Formula, Space group, Functional, Estimated minimum direct band gap [eV]
HgV₂O₆, C2/m, ML-r2SCANh, 3.29
VAuGeSe₃, Fdd2, ML-r2SCAN+rVV10, 0.45
Li₃Sc₂CeSe₆, C2/m, ML-HSE06 hybrid DFT, 2.23
InSnS₃, P-31m, ML-r2SCAN+rVV10, 1.46
Zn₄Sn₅Hg₆O₂₀, C2/m, ML-HSE06 hybrid DFT, 1.69
C₁₃H₁₄FNO₄, C2, ML-HSE06 hybrid DFT, 4.61
orthorhombic perovskite YInO₃, -, ML-r2SCAN meta-GGA, 3.38
ordered Ba₀.₅Sr₀.₅F₂, P4/mmm, ML-HSE06 hybrid DFT, 8.65
Rb₃Zn₂PaO₆, P-3m1, ML-r2SCAN meta-GGA, 2.71
SrB₂Se₆, Cmc2₁, ML-r2SCAN+rVV10, 2.14
BaLi₂CaSnSe₆, I-4, ML-HSE06 hybrid DFT, 2.03
CsCrCdF₆, P-6, ML-HSE06 hybrid DFT, 5.34
monoclinic Nb₁₂WO₃₃, -, ML-HSE06 hybrid DFT, 3.60
LiHg₂InS₄, I-4, ML-HSE06 hybrid DFT, 1.82
Ra₂BeCu₃S₆O₂₄, P2₁/c, ML-HSE06 hybrid DFT, 3.91
Sc2TiS5, C2/m, ML-HSE06 hybrid DFT, 1.44
GeS₂, I4₁/a, ML-HSE06+D3, 3.45
Pb₇InZr₈O₂₄, P1, ML-r2SCAN meta-GGA, 0.98
Cs₂SnTe₄, C2/m, ML-r2SCAN+rVV10, 1.21
Cs2NaNpO4, P2/m, ML-HSE06 hybrid DFT, 3.12
Sr₃Mg₂O₅, P2₁/m, ML-r2SCAN meta-GGA, 3.61
RhGaO₃, P-3c1, ML-PBE0, 3.93
RhSnO3Cl, Pnma, ML-HSE06 hybrid DFT, 3.06
K₄Hf₅Br₆Cl₁₂, P-1, ML-HSE06 hybrid DFT, 1.50
BeInAlS₄, P-1, ML-HSE06 hybrid DFT, 3.48
Cr₉Si₂O₁₅(CH₃)₂(FeO₃), P-3, ML-r2SCAN+U+rVV10, 2.39
KCaH3, Pm-3m, ML-r2SCAN meta-GGA, 3.92
Cs2BeFe(CN)6, Fm-3m, ML-r2SCAN meta-GGA, 5.01
Rb₂PaTaO₆, P6₃/mmc, ML-HSE06 hybrid DFT, 4.70
Ba2CaBi2NiF14, C2/c, ML-r2SCAN+U, 5.19
MgCrSi₄O₁₀, P4/ncc, ML-r2SCAN+U, 3.37
Si₈BC₈Ga, P3m1, ML-r2SCAN+rVV10, 2.14